Machine-learning estimates, not calculations

Within estimated r2SCAN+rVV10, Ir2P(111) covered by TiAl(001) is found to have a work of separation of 5.13 J/m^2.
Li3As(10-10) covered by Ti2AlN(0001) was studied in estimated r2SCAN+rVV10 (remark: this method failed a lab check: work of separation), where its work of separation equals 1.84 J/m^2.
cubic CuI(100) covered by cubic CdS(110) was studied in estimated r2SCAN+rVV10, where its work of separation equals 0.39 J/m^2.
Within estimated r2SCAN+rVV10, a CuZn(110) coating on CrB-type VB(111) (remark: this method has passed no lab check, and failed one on pairs that react) is found to have a work of separation of 3.41 J/m^2.